{"compound": "hexagonal ZnS(0001)A [4H polytype] with a hexagonal Ta2AlC(0001) overlayer", "method": "ML-r²SCAN+rVV10 with HSE06 band edges", "remark": "this method failed a lab check", "n-type barrier height [eV]": 1.5}
{"compound": "tetragonal LaOBr(001) with an orthorhombic TaNi3(010) overlayer", "method": "ML-r²SCAN+rVV10 with HSE06 band edges", "remark": "this method failed a lab check", "n-type barrier height [eV]": 1.2}
{"compound": "Fm-3m Pt(110) on Cc Cu2SiS3(010)", "method": "ML-r²SCAN+rVV10 with HSE06 band edges", "remark": "this method failed a lab check", "n-type barrier height [eV]": 1.6}
{"compound": "hexagonal CdS(0001)A with a cubic LaSb(100) overlayer, lattice match 3", "method": "ML-r²SCAN+rVV10 with HSE06 band edges", "remark": "this method failed a lab check", "n-type barrier height [eV]": 0.4}
{"compound": "hexagonal WSe2(0001) with a monoclinic NbAs2(001) overlayer", "method": "ML-r²SCAN+rVV10 with HSE06 band edges", "remark": "this method failed a lab check", "n-type barrier height [eV]": 0.4}
{"compound": "ZrO2(101) (I41/amd) with a monoclinic Cu6Sn5(100) overlayer", "method": "ML-r²SCAN+rVV10 with HSE06 band edges", "remark": "this method failed a lab check", "n-type barrier height [eV]": 1.3}
{"compound": "hexagonal WS2(0001) with an AlB2-type YbSi2(11-20) overlayer", "method": "ML-r²SCAN+rVV10 with HSE06 band edges", "remark": "this method failed a lab check", "n-type barrier height [eV]": 0.3}
{"compound": "I4/m Ti5Te4(100) on Cmm2 V2MoO8(010)", "method": "ML-r²SCAN+rVV10 with HSE06 band edges", "remark": "this method failed a lab check", "n-type barrier height [eV]": -0.1}
{"compound": "cubic Si(100) with a cubic ScAl3(100) overlayer", "method": "ML-r²SCAN+rVV10 with HSE06 band edges", "remark": "this method failed a lab check", "n-type barrier height [eV]": 0.5}
{"compound": "trigonal SrMg2N2(0001) with a cubic YP(100) overlayer", "method": "ML-r²SCAN+rVV10 with HSE06 band edges", "remark": "this method failed a lab check", "n-type barrier height [eV]": 1.8}
{"compound": "cubic CaF2(111) with a monoclinic NbAs2(10-1) overlayer", "method": "ML-r²SCAN+rVV10 with HSE06 band edges", "remark": "this method failed a lab check", "n-type barrier height [eV]": 4.1}
{"compound": "tetragonal Ca3BN3(110) with an α-W(110) overlayer", "method": "ML-r²SCAN+rVV10 with HSE06 band edges", "remark": "this method failed a lab check", "n-type barrier height [eV]": 0.0}
{"compound": "P63/mcm Ti5Si3(10-10) on P42/nmc ZrO2(001)", "method": "ML-r²SCAN+rVV10 with HSE06 band edges", "remark": "this method failed a lab check", "n-type barrier height [eV]": 0.9}
{"compound": "hexagonal SrCuAs(11-20) with a L12 TmIn3(110) overlayer", "method": "ML-r²SCAN+rVV10 with HSE06 band edges", "remark": "this method failed a lab check; 4f levels left out", "n-type barrier height [eV]": 0.4}
{"compound": "Fd-3m Ti2C(111) on Pnma LaBO3(011), fit 2", "method": "ML-r²SCAN+rVV10 with HSE06 band edges", "remark": "this method failed a lab check", "n-type barrier height [eV]": 1.9}
{"compound": "zircon-type TbPO4(100) with a hexagonal Ti2AlC(0001) overlayer", "method": "ML-r²SCAN+rVV10 with HSE06 band edges", "remark": "this method failed a lab check; 4f levels left out", "n-type barrier height [eV]": 2.5}
{"compound": "hexagonal MoS2(0001) with a CrB-type NiB(110) overlayer", "method": "ML-r²SCAN+rVV10 with HSE06 band edges", "remark": "this method failed a lab check", "n-type barrier height [eV]": 0.5}
{"compound": "cubic OsSi(100) with a hexagonal NbN(10-10) overlayer", "method": "ML-r²SCAN+rVV10 with HSE06 band edges", "remark": "this method failed a lab check", "n-type barrier height [eV]": 0.7}
{"compound": "α-Li3N(10-10) with a cubic Fe3O4(100) overlayer", "method": "ML-r²SCAN+rVV10 with HSE06 band edges", "remark": "this method failed a lab check", "n-type barrier height [eV]": 0.6}
{"compound": "orthorhombic perovskite LaCrO3(100) with an orthorhombic SrSn(010) overlayer", "method": "ML-r²SCAN+rVV10 with HSE06 band edges", "remark": "this method failed a lab check", "n-type barrier height [eV]": 1.3}
{"compound": "rhombohedral TlErS2(0001) with a cubic FeCo(110) overlayer", "method": "ML-r²SCAN+rVV10 with HSE06 band edges", "remark": "this method failed a lab check; 4f levels left out", "n-type barrier height [eV]": 1.3}
{"compound": "orthorhombic SrGd2O4(100) with a tetragonal Mo5Si3(100) overlayer", "method": "ML-r²SCAN+rVV10 with HSE06 band edges", "remark": "this method failed a lab check; 4f levels left out", "n-type barrier height [eV]": 1.7}
{"compound": "cubic GaAs(110) with a tetragonal CuAl2(101) overlayer", "method": "ML-r²SCAN+rVV10 with HSE06 band edges", "remark": "this method failed a lab check", "n-type barrier height [eV]": 0.7}
{"compound": "Fm-3m Ir(111) on C2/c Ta2O5(100)", "method": "ML-r²SCAN+rVV10 with HSE06 band edges", "remark": "this method failed a lab check", "n-type barrier height [eV]": 1.3}